Approximate values: calculated results with some random noise added.

Here the work of separation for Fm-3m HfO2(110) on F-43m InP(110) is given by approximate r²SCAN+rVV10 as about 0.80 J/m².
The value we adopt for the approximate r²SCAN+rVV10 work of separation of P2₁3 cobalt monosilicide (100) with a P6₃/mmc neodymium (0001) overlayer is about 3.29 J/m².
Within the approximate r²SCAN+rVV10 approximation, the work of separation for P31c Si3N4(10-10) on C2/m Ga2O3(100) takes the value about 1.5 J/m².
Modelling Cmc2₁ Mg₂PN₃ (100) with a P6₃/mmc barium nickelate (101̄0) overlayer with approximate r²SCAN+rVV10, one finds that the work of separation is 0.80 J/m².
Using approximate r²SCAN+rVV10, we find that the work of separation for P4̄m2 HgCdTe₂ (001) [zincblende (100)] with a Pmn2₁ silver thiophosphate (100) overlayer is about 0.6 J/m².
Note that the approximate r²SCAN+rVV10 work of separation for Cmcm nickel monoboride (010) with an I4/mmm titanium trialuminide (001) overlayer is about 3.17 J/m².
Approximate r²SCAN+rVV10 work of separation for F4̄3m silicon carbide (110) with a Pn3̄m cuprous oxide (110) overlayer: about 2.40 J/m².
When P4/mmm platinum manganese (110) with a Pm3̄m MgPd (110) overlayer is treated with approximate r²SCAN+rVV10, the work of separation is 2.96 J/m².
For P6̄m2 indium monoselenide (0001) with a R3̄c aluminum fluoride (011̄2) overlayer, we find the approximate r²SCAN+rVV10 work of separation to be about 0.1 J/m².
